Estimates from a network trained on simulations for real and hypothetical materials (not simulated directly):

| crystal | space group | case | theory | remark | result |
|---|---|---|---|---|---|
| PrOF | P6$_{3}$/mmc | carbon-for-oxygen substitution, optimal growth conditions for forming the defect | ML-r2SCAN with HSE06 band edges | further charges may be stable | charge-state -1 formation energy (E$_{F}$ at the VB maximum) 7.17 eV |
| FeIrF$_{6}$ | I-4m2 | - | ML-r2SCAN shifted to the HSE06 gap | - | refractive index n$_{c}$ at 589 nm 1.86 |
| bismuth sulfoiodide | Pnma | - | ML-r2SCAN+rVV10 shifted to the HSE06 gap | - | long-wavelength limit of the optical refractive index n$_{∞}$ 3.01 |
| YRh$_{2}$Si$_{2}$ | I4/mmm | - | ML-r2SCAN | - | solar absorptivity of the opaque material 42.6 % |